| crystal | space group | system | method | remark | result |
|---|---|---|---|---|---|
| Sr2In2Ni3 | C2/m | - | ML-r²SCAN | - | C44 37.1 GPa |
| Ag2AsO3 | No. 35 | temperature: 300 K | ML-r²SCAN | - | κL,c 0.76 W/(m·K) |
| BaPbSe2 | P21/c | - | ML-r²SCAN | - | ZPE 16.9 meV/atom |
| Pu2O2S | No. 164 | - | ML-r²SCAN | - | largest atom-resolved magnetic moment 4.4 μ_B |
| Ho3Zn3Fe2Sn3Ir | No. 11 | - | ML-r²SCAN | 4f levels left out | bandgap calculated with spin–orbit coupling (SOC) 0.00 eV |
| Zn5Te3Se2 | No. 5 | temperature: 300 K | ML-r2SCAN+rVV10 | - | coherence contribution to lattice thermal conductivity in percent 1.4 |
| kesterite Ag2ZnSnTe4 | - | Sb substitutional on Te, under the most favorable growth conditions for the defect | ML-r2SCAN+rVV10 with HSE06 band edges | further charges may be stable | energy of formation for net charge 0 with the electron chemical potential at the VBM 1.17 eV |
| Ca5Te4S | Immm | - | ML-r2SCAN+rVV10 | - | phonon free energy at 50 K 24.7 meV/atom |